ML estimates for known or invented materials (not simulated directly):

| Crystal | Space group | Case | Method | Remark | Result |
|---|---|---|---|---|---|
| InYS3 | Pnma, orthorhombic | - | ML-r²SCAN | - | widest gap in the phonon density of states 0 cm^-1 |
| Mg6Si3NiPt17Se | Pmma | - | ML-r²SCAN | - | luminous transmittance T_lum for a 10 nm thin film 20.7 % |
| TiRuGa | P-6m2 | - | ML-r²SCAN | - | reflectance at 550 nm 56.3 % |
| PdNi3 | Pmm2, orthorhombic | - | ML-r²SCAN | - | ε2^inter(1.25 eV) 35.2 |
| Rb5Se2Br | I4/mcm | - | ML-HSE | - | predicted min. direct gap (incl. SOC) 2.44 eV |
| Ca2GeB2O7 | P-421m, tetragonal | - | ML-r²SCAN | - | largest shear component of the piezoelectric strain tensor 1.15 pC/N |
| tetragonal HgI2 (001)/rhombohedral Fe2O3 (0001) | - | - | ML-r2SCAN+rVV10 | - | interface dipole (ID) -0.18 eV |
| AlGa3Y2O8 | R-3m, rhombohedral | - | ML-r2SCAN+U | - | density 5.10 g cm⁻³ |
| GaAs/AlPSb (Sb fraction 0.5625) heterojunction, strained to ZnS0.1875Se0.8125 (001) | - | - | ML-HSE06+SOC | - | predicted Eg(first layer) 1.33 eV |
| Ce2LaGeN5 | I4/mcm, tetragonal | - | ML-r2SCAN+SOC | - | spin splitting of the conduction band 0.0 meV |
| Hf4BiNSe2 | Cmcm | - | ML-r2SCAN+rVV10 | - | luminous transmittance T_lum for a 10 nm thin film 28.9 % |
| Al4Zn2Ti3 | C2/m, monoclinic | - | ML-r²SCAN | - | ε2^inter(3 eV) 13.4 |
| Sn2Rh2Sc | Pmc21, orthorhombic | - | ML-r²SCAN | - | cohesive energy including spin-orbit coupling 4.89 eV atom⁻¹ |
| GdAg9Te6 | Imm2, orthorhombic | - | ML-r2SCAN+rVV10 | - | Poisson's ratio 0.373 |
| AlNbMoO7 | C2/m | - | ML-r2SCAN+rVV10 shifted to the HSE06 gap | - | threshold energy for direct absorption of 1 per micrometer 4.03 eV |
| Zr3O3N2 | Cm | F on O's site | ML-r2SCAN with HSE06 band edges | further charges may be stable | trap depth Ec − Et (1+/0) 0.17 eV |
| Rb2Pb2Ge2O7 | P-3m1 | - | ML-r2SCAN+SOC | - | r2SCAN+SOC band gap 3.53 eV |
| ZnSrSi2 | Cmcm, orthorhombic | - | ML-r²SCAN | - | ε2^inter(3 eV) 14.8 |
| TlAlGe2O6 | R-3, rhombohedral | - | ML-r2SCAN shifted to the HSE06 gap | - | constringence 34.0 |
| Zn2MnAl2Si4BO16 | P-1 | - | ML-r2SCAN+U shifted to the HSE06 gap | - | n∞ 1.70 |
| film of cubic Ta (110) on orthorhombic FeP2 (001) | - | - | ML-r2SCAN+rVV10 with HSE06 band edges | this method failed a lab check | hole Schottky barrier 0.86 eV |
| MnPd12Ta3 | P4/mmm | - | ML-r²SCAN | - | imaginary part of the dielectric function at 633 nm 39.3 |
| KSc(SeO4)2 | C2/m | Sc vacancy, in the growth that favours it most | ML-r2SCAN with HSE06 band edges | further charges may be stable | charge-state +1 formation energy (EF at the VB maximum) 4.44 eV |
| La4PSe3 | I4/mmm, tetragonal | - | ML-r2SCAN+rVV10 | - | ε2^inter(0.75 eV) 3.88 |